Estimates, from a fitted model

For each compound: ML-estimated band gap [eV]; ML-estimated Debye temperature [K]
MoSe1.82Te0.18, 1.43, 254
Ho$_{3}$Ni$_{0.5}$Sn$_{0.04}$Si$_{0.96}$S$_{7}$, 2.03, 304
NiC$_{2}$(SeN)$_{2}$, 2.23, 215
Li$_{0.5}$Sn$_{0.2}$Ge$_{0.8}$Pb$_{1.75}$Se$_{4}$, 1.21, 167
In0.1Ru0.9S1.95, 1.20, 473
CsCr(SnSe$_{3}$)$_{2}$, 1.18, 158
Mg$_{0.92}$Ga$_{1.6}$Sc$_{0.4}$O$_{4}$, 5.31, 610
Bi$_{2}$O$_{2.54}$Se$_{0.46}$, 1.67, 213
EuBe$_{1.3}$Cd$_{0.7}$P$_{2}$, 1.12, 346
Cd$_{0.926}$Al$_{0.066}$Te$_{0.9475}$O$_{0.0605}$, 1.42, 162
SrLiSb$_{3}$O$_{6}$, 3.16, 250
Sc$_{0.88}$V$_{0.12}$N$_{0.89}$O$_{0.11}$, 1.38, 723
P$\bar{6}$m2 RbPbCO$_{3}$F, 4.32, 231
RbBaAsS3.88Se0.12, 2.70, 184
Na0.4Rb1.6P2S6, 2.72, 190
Na$_{0.97}$Cu$_{0.03}$Te, 1.11, 166